Surrogate-model predictions for possibly hypothetical materials (not calculations)

At the ML-r2SCAN shifted to the HSE06 gap level, rhombohedral Ca4CoMg17O27V2 (space group R-3m) shows an ideal PCE at 0.5 μm absorber thickness (direct transitions only) of 3.2 %.
According to ML-r2SCAN+rVV10 shifted to the HSE06 gap, cubic ClH9N4O13 (space group P23) has an ideal PCE at 0.5 μm absorber thickness (direct transitions only) of 0.0 %.
At the ML-r2SCAN+rVV10 shifted to the HSE06 gap level, hexagonal AcCsS2 (space group P63/mmc) shows an ideal PCE at 0.5 μm absorber thickness (direct transitions only) of 0.4 %.
According to ML-r2SCAN shifted to the HSE06 gap, Sr6Ta2O11 (space group P1) has an ideal PCE at 0.5 μm absorber thickness (direct transitions only) of 0.1 %.
According to ML-r2SCAN shifted to the HSE06 gap, trigonal Ga2LiNaS4 (space group P-3m1) has an ideal PCE at 0.5 μm absorber thickness (direct transitions only) of 3.2 %.
According to ML-r2SCAN shifted to the HSE06 gap, Na6WO6 (space group R-3) has an ideal PCE at 0.5 μm absorber thickness (direct transitions only) of 0.0 %.
At the ML-r2SCAN shifted to the HSE06 gap level, hexagonal Ba2CeO4 (space group P-62m) shows an ideal PCE at 0.5 μm absorber thickness (direct transitions only) of 0.0 %.
According to ML-r2SCAN shifted to the HSE06 gap, orthorhombic Br4Gd3NpO4 (space group Amm2) has an ideal PCE at 0.5 μm absorber thickness (direct transitions only) of 1.7 %.
According to ML-r2SCAN+rVV10 shifted to the HSE06 gap, triclinic At3Cl2 (space group P1) has an ideal PCE at 0.5 μm absorber thickness (direct transitions only) of 18.8 %.
At the ML-r2SCAN+rVV10 shifted to the HSE06 gap level, Rb2KCsCl4 (space group P2/m) shows an ideal PCE at 0.5 μm absorber thickness (direct transitions only) of 0.0 %.
At the ML-r2SCAN+rVV10 shifted to the HSE06 gap level, trigonal As4SnTe7 (space group P-3m1) shows an ideal PCE at 0.5 μm absorber thickness (direct transitions only) of 11.8 %.
According to ML-r2SCAN shifted to the HSE06 gap, trigonal Ba3Hf2NpO9 (space group P-3m1) has an ideal PCE at 0.5 μm absorber thickness (direct transitions only) of 0.2 %.
According to ML-r2SCAN+rVV10 shifted to the HSE06 gap, Cs2S5 (space group P212121) has an ideal PCE at 0.5 μm absorber thickness (direct transitions only) of 6.1 %.
According to ML-r2SCAN+rVV10 shifted to the HSE06 gap, B12H11NO3S2 (space group P21) has an ideal PCE at 0.5 μm absorber thickness (direct transitions only) of 0.0 %.
At the ML-r2SCAN shifted to the HSE06 gap level, triclinic As3Cu4KO12 (space group P-1) shows an ideal PCE at 0.5 μm absorber thickness (direct transitions only) of 0.3 %.
At the ML-r2SCAN+rVV10 shifted to the HSE06 gap level, monoclinic Ag2Cs4Te3 (space group Pm) shows an ideal PCE at 0.5 μm absorber thickness (direct transitions only) of 10.2 %.